Machine-learning estimates, not calculations

Within ML-predicted r²SCAN+rVV10, TaAs (101)/Li2S (111) (remark: this method failed a lab check: work of separation) is found to have a separation work of 0.4 J m⁻². Within ML-predicted r²SCAN+rVV10, LaNbO4 (22-1)/TlInSe2 (100) is found to have a separation work of 0.75 J m⁻². NiSb (10-10)/BaO (100) was studied in ML-predicted r²SCAN+rVV10 (remark: this method failed a lab check: work of separation), where its separation work equals 0.77 J m⁻². hexagonal C (0001)/Nb5Se4 (110) was studied in ML-predicted r²SCAN+rVV10, where its separation work equals 0.34 J m⁻². Within ML-predicted r²SCAN+rVV10, the LaPO4 (001)–Ce (111) interface (remark: this method failed a lab check: a work of adhesion's change between two substrates) is found to have an ideal work of separation (W_sep) of 1.25 J m⁻². Within ML-predicted r²SCAN+rVV10, HfN (100)/CrO2 (100) is found to have a separation work of 3.54 J m⁻². the VC (110)–Ga (010) interface was studied in ML-predicted r²SCAN+rVV10 (remark: this method has passed no lab check, and failed one on pairs that react), where its ideal work of separation (W_sep) equals 2.97 J m⁻². Within ML-predicted r²SCAN+rVV10, Sr2SnS4 (100)/BeS (110) is found to have a separation work of 0.28 J m⁻². the Si-ended Mo3Si (110)–CuPd (110) interface was studied in ML-predicted r²SCAN+rVV10 (remark: this method has passed no lab check, and failed one on pairs that react), where its ideal work of separation (W_sep) equals 3.8 J m⁻². Fm-3m NdSb(100) on P4/nmm LaOBr(001) was studied in ML-predicted r²SCAN+rVV10 (remark: this method failed a lab check: work of separation), where its separation work equals 0.25 J m⁻². CoSi (111)/ZrW2 (111) was studied in ML-predicted r²SCAN+rVV10, where its separation work equals 4.97 J m⁻². Ru (0001)/Mo2B (101) was studied in ML-predicted r²SCAN+rVV10, where its separation work equals 5.35 J m⁻². Within ML-predicted r²SCAN+rVV10, Cmce CoGe2(111) on Pnma SrRuO3(010) is found to have a separation work of 2.34 J m⁻². Within ML-predicted r²SCAN+rVV10, R-3m PdCoO2(0001) on Cmc21 Ge2ON2(100) (remark: this method failed a lab check: work of separation) is found to have a separation work of 3.15 J m⁻². Pnma SrNbO3(100) on I-42d CuBSe2(101) was studied in ML-predicted r²SCAN+rVV10 (remark: this method failed a lab check: work of separation), where its separation work equals 1.42 J m⁻².